Surrogate-model predictions

Calculations on a substitutional Zr impurity at the Cd site paired with an interstitial vanadium atom in cubic cadmium telluride with estimated hybrid DFT (HSE06) yield a pairing energy (positive means attraction) for Zr_{Cd}⁺² + vanadiumᵢ⁰ → (Zr_{Cd}-vanadiumᵢ)⁺² of 0.25 eV.

With estimated HSE06, we obtain for the As_Ga-W_Ga pair in β-Ga2O3 [C2/m] a binding energy (positive if they attract) (As_Ga(0) + W_Ga(+1) → As_Ga–W_Ga(+1)) of 0.18 eV.

Calculations on the Al_Zn-Zn_i pair in zincite (ZnO) with ML-predicted HSE06 yield a binding energy for Al_Zn(+1) + Zn_i(+2) → Al_Zn–Zn_i(+3) of -1.08 eV.

With surrogate HSE06, we obtain for one Si atom in place of a host Hf atom with the C-on-Hf substitution as its nearest neighbour in Hf0.5Zr0.5O2 in hafnia's polar orthorhombic form, with Hf and Zr in alternate (001) planes a binding energy (positive if they attract) (between neutral defects) of 1.18 eV.

Calculations on the nearest-neighbour configuration of a single Li atom replacing Hf and substitutional Nb on the Hf site in HfO2 [Pca21] with surrogate HSE06 yield a binding energy (positive if they attract) (Li_Hf(+1) + Nb_Hf(+1) → Li_Hf–Nb_Hf(+2)) of 0.29 eV.

With ML-predicted HSE06, we obtain for the Fe_i defect with the Pd-on-Si substitution as its nearest neighbour in diamond cubic Si a complex binding energy with E_F at the conduction band's bottom of 0.88 eV.

Calculations on the nearest-neighbour configuration of the S_O substitutional defect and the Sc_Al substitutional defect in α-Al2O3 with ML-estimated HSE06 yield a binding energy (attraction positive) for S_O(+4) + Sc_Al(0) → S_O–Sc_Al(+4) of 0.9 eV.

With ML-predicted HSE06, we obtain for an extra F atom between lattice sites adjacent to the Fe_Ti substitutional defect in rutile TiO2 a binding energy (positive if they attract) (between neutral defects) of 0.28 eV.

Calculations on one As atom in place of a host P atom with the Co interstitial as its nearest neighbour in zinc-blende InP with ML-predicted HSE06 yield a binding energy (positive if they attract) (As_P(0) + Co_i(+2) → As_P–Co_i(+2)) of 0.05 eV.

With surrogate HSE06, we obtain for Sn at a Ge site paired with a H atom at an interstitial site in quartz-type GeO2 a pair binding energy at total charge -1 of 0.94 eV.

Calculations on the Ge_Si-P_Si complex in β-Si3N4 with ML-estimated HSE06 yield a binding energy (positive if they attract) (Ge_Si(0) + P_Si(-1) → Ge_Si–P_Si(-1)) of 0.29 eV.

With ML-estimated HSE06, we obtain for substitutional Mg on the Hf site next to Mn at a site normally held by Si in hafnon, HfSiO4 a complex binding energy, Mg_Hf(0) + Mn_Si(+1) → Mg_Hf–Mn_Si(+1) of 1.61 eV.

With ML-HSE06, we obtain for a complex of the Ag_Si substitutional defect and the La_Si substitutional defect at nearest-neighbour separation in 3C-SiC [F-43m] a binding energy (positive if they attract) (between neutral defects) of 0.65 eV.

Calculations on a complex of interstitial Ni and one B atom in place of a host C atom at nearest-neighbour separation in diamond with surrogate HSE06 yield an association energy for B_C(-1) + Ni_i(0) → B_C–Ni_i(-1) of 0.25 eV.

Calculations on a nearest-neighbor pair of Fe replacing a Be atom and Cu on the Be site in wurtzite BeO with ML-predicted HSE06 yield a binding energy (positive if they attract) (Cu_Be(+1) + Fe_Be(+1) → Cu_Be–Fe_Be(+2)) of -0.15 eV.

With ML-estimated HSE06, we obtain for the nearest-neighbour pair of the O-on-S substitution and the La_Mo substitutional defect in molybdenite (MoS2) [P63/mmc] a binding energy at E_F = the valence band's top of 0.94 eV.

Calculations on a vanadium interstitial defect adjacent to a substitutional Sn impurity at the In site in monoclinic GaInO4Zn [P2/m] (modeled as an ordered alloy) with ML-estimated HSE yield a binding energy of the complex for (Sn_In-vanadium_i)^{+} formed from Sn_In^{+} + vanadium_i^{0} (positive = bound) of 0.02 eV.

With estimated HSE06, we obtain for a complex of Ca replacing a Ge atom and Zn at a Ge site in diamond-cubic Ge [Fd-3m] a stabilization energy of the pair in Ca_Ge(0) + Zn_Ge(-2) → Ca_Ge–Zn_Ge(-2) of 0.69 eV.

Calculations on As in place of one Al atom next to Cl on the O site in rhombohedral perovskite LaAlO3 with ML-estimated HSE06 yield a neutral binding energy of 0.99 eV.

With surrogate HSE06, we obtain for a Zn atom occupying a Si site next to interstitial C in zinc-blende SiGe (an ordered alloy) a E_B (neutral) of 1.22 eV.

With ML-predicted HSE06, we obtain for the nearest-neighbour pair of substitutional Sc on the B site and an extra Cl atom between lattice sites in cubic BAs a binding energy for Sc_B(0) + Cl_i(-1) → Sc_B–Cl_i(-1) of 0.6 eV.

Calculations on As occupying one B site next to the F interstitial in h-BN with surrogate HSE06 yield a binding energy when E_F lies at the valence band's top of 0.59 eV.

Calculations on a nearest-neighbor pair of a Cl atom at an interstitial site and Cl at an As site in zinc-blende GaAs with ML-HSE06 yield a binding energy (positive if they attract) (Cl_As(+2) + Cl_i(-1) → Cl_As–Cl_i(+1)) of 1.57 eV.

With ML-predicted HSE06, we obtain for a complex of Mo at a site normally held by Al and Ti at a site normally held by Al at nearest-neighbour separation in wurtzite AlN a binding energy (positive if they attract) (Mo_Al(0) + Ti_Al(+1) → Mo_Al–Ti_Al(+1)) of 0.33 eV.